Output of a DFT surrogate (not calculations)

[ML-DFT-r2SCAN] (1 0 -1)-oriented monoclinic Ca2YNbO6 surface in P21/c, No. 14: ionization potential = 5.84 eV
[ML-r²SCAN with HSE06 band edges] La2Sn2O5 in Cmme, interstitial Sn, in the growth that favours it most (remark: further charges may be stable): midgap formation energy = 2.60 eV